Within ML-r²SCAN+rVV10 with HSE06 band edges, the MoS2(0001) [P6_3/mmc]/BaMg2As2(0001) [P-3m1] heterojunction is found to have a valence offset (film less substrate) of -0.9 eV.
Within ML-GW (G0W0@r²SCAN), Rb4CaBi4Te3 (space group Pnnm) is found to have an estimated band gap of 1.1 eV.
Within ML-r2SCAN, the neutral point defect V_{Te} in Tl4Au6Te5 (space group P31m) (in the tellurium-rich limit) is found to have a formation energy of 1.3 eV.
Within ML-HSE06, Rh on Ga's site in Ga3AlN4 (space group Cm) (remark: further charges may be stable) is found to have a transition level above valence band (0/-1) of 2.5 eV.